Approximate values from a learned model for materials that may not exist.

Na₃LaAs₂(011̄2) in #164; ML-r²SCAN; estimated surface gap 1.13 eV
Bi₃In₅Te₁₂(201̄) in #12; ML-r²SCAN; estimated surface gap 0.63 eV
LaLuSc2O6 in Pmc21, (110) surface; ML-r²SCAN; estimated surface gap 3.86 eV
KCdBr₃(011) in #62; ML-r2SCAN+rVV10; estimated surface gap 3.30 eV
Ca₅Ge₂P₆(100) in #55; ML-r2SCAN+rVV10; estimated surface gap 0.27 eV
LaBr₃(021) in #63; ML-r2SCAN+rVV10; estimated surface gap 3.14 eV
Bi3FeO6 in P2/m, (100) surface; ML-r²SCAN; estimated surface gap 2.09 eV
Zn₅SSe₄(1110) in #119; ML-r²SCAN; estimated surface gap 2.00 eV
simmonsite (Na₂LiAlF₆), (001) facet; ML-r²SCAN; estimated surface gap 7.10 eV
BaSr₂(CO₃)₂F₂(110) in #63; ML-r²SCAN; estimated surface gap 5.03 eV
Zn₂Cr₂O₇(O₂) in #15, (110) facet; ML-r²SCAN; estimated surface gap 1.44 eV
Rb₆Ra₆LaTaO₁₃(010) in #4; ML-r²SCAN; estimated surface gap 1.81 eV
SrAl4O7 in C2/c, (001) surface; ML-r²SCAN; estimated surface gap 3.70 eV
Sr6YSc(BO3)6 in R-3, (0001) surface; ML-r²SCAN; estimated surface gap 3.91 eV
CsLa₂Br₇(001) in #2; ML-r2SCAN+rVV10; estimated surface gap 3.82 eV
RbTlIn₂Se₄(112) in #97; ML-r2SCAN+rVV10; estimated surface gap 1.95 eV
HTiF4 in P21/c, (001) surface; ML-r2SCAN+U; estimated surface gap 1.89 eV
Sr2LaCoO5 in C2, (010) surface; ML-r2SCAN+U; estimated surface gap 1.41 eV
Ca₂Pt₃O₈(112) in #12; ML-r²SCAN; estimated surface gap 0.12 eV
Sr₂TaN₃(010) in #15; ML-r²SCAN; estimated surface gap 1.82 eV
CaSiO₃(101̄1) in #148; ML-r²SCAN; estimated surface gap 4.79 eV
LaIn₃S₆(301̄) in #11; ML-r²SCAN; estimated surface gap 1.20 eV
RbCu(TeO₄)F(110) in #15; ML-r²SCAN; estimated surface gap 1.12 eV
SrPr₂NiO₅(010) in #71; ML-r2SCAN+U (remark: 4f levels left out); estimated surface gap 2.45 eV